ML-DFT (r2SCAN) gives Fe$_{3}$Mg$_{2}$SrSiB$_{3}$ (P4/nmm) a plasma frequency of 2.79 eV.